* (211) Ru3Ga surface (space group Pm-3): ML-r2SCAN E_vac − E_F 4.69 eV
* YAgTeS (space group Cmce): ML-HSE06 electronic contribution to the dielectric constant 8.5
* TiGeO4 (space group Cm): ML-HSE06 electronic contribution to the dielectric constant 4.71
* Ge3Si (space group Fm-3m): ML-r2SCAN (remark: without LO-TO splitting) ω_max(Γ) 362 cm⁻¹
* ferroelectric CsH2PO4, interchange of one O atom and one H atom, charge: 0: ML-r2SCAN formation energy of a close antisite pair 2.05 eV
* WSe2(0001) [P63/mmc]/MoTe2(0001) [P63/mmc] junction: ML-r2SCAN+rVV10 with HSE06 band edges hole barrier from WSe2 into MoTe2 0.02 eV
* Cu(100) [Fm-3m] with a MgAl2O4(100) [Fd-3m] overlayer: ML-r2SCAN+rVV10 (remark: this method failed a lab check) work of separation 1.72 J/m^2
* BeRh2S4 (space group Fd-3m): ML-r2SCAN, quasi-harmonic to first order mean linear thermal expansion coefficient at room temperature from r2SCAN 6.7 ppm/°C
* glassy Mo54N26B12Si8: ML-r2SCAN (remark: a learned potential made the glass; the modulus is about 15% above a fully relaxed glass's) Young's modulus (Y) 218 GPa
* SrHfO3/BaSnO3 on Sr0.5Pb0.5HfO3(001): an ML model of a dielectric-dependent hybrid with spin–orbit coupling (remark: this method failed a lab check) electron barrier from SrHfO3 into BaSnO3 -3.34 eV
* NaLuS2(0001) [R-3m] with a Co2Al9(001) [P21/c] overlayer: ML-r2SCAN+rVV10 (remark: this method failed a lab check) work of separation 0.70 J/m^2
* Sr2PaScAs4 (space group P2/m): ML-r2SCAN+rVV10 direction-averaged phonon thermal conductivity of the isotopically pure crystal at room temperature from the Boltzmann transport equation with r2SCAN 6.6 W m⁻¹ K⁻¹
* Ru (space group P63/mmc), single platinum impurity atom: ML-r2SCAN solution enthalpy referenced to the pure solute element 0.10 eV
* film of CoPt on HfO2: ML-r2SCAN (remark: a learned potential made the glass) work of separation with slabs frozen at the interface geometry 1.79 J/m^2
* Rb5SrNbP4 (space group Cc): ML-HSE06 predicted bandgap 1.80 eV
* CsB3S5 (space group P212121), neutral vacant sulfur site, S-rich growth conditions: ML-r2SCAN+rVV10 formation enthalpy 2.52 eV
* glassy Se70Ag16Ga14: ML-r2SCAN with HSE06's shift (remark: a learned potential made the glass; this method failed a lab check) predicted E_Tauc 0.89 eV
* glassy Al0.75Ca0.25O0.06N0.88: ML-r2SCAN (remark: a learned potential made the glass) static dielectric constant ε_0 11.5
* HgS (space group P3221), Li on Hg's site: ML-r2SCAN+rVV10 with HSE06 band edges (remark: further charges may be stable) (+/0) level relative to the valence band maximum 0.45 eV
* TlAgOsCl6 (space group C2): ML-r2SCAN+rVV10 predicted bandgap 0.31 eV
* (213) AgCuGa2Se4 surface (space group I-4), from the bulk band edges: ML-HSE06 ionisation energy 5.71 eV
* Th2GeTe (space group R-3m): ML-r2SCAN B_0 82 GPa
* La4Y3In3Hg3S18 (space group Pmm2), Br on S's site: ML-HSE06 (remark: further charges may be stable) (+/0) level relative to the valence band maximum 2.13 eV
* Ca5Dy3AlFeTeS11 (space group P63): ML-r2SCAN and HSE06 static k value 15.8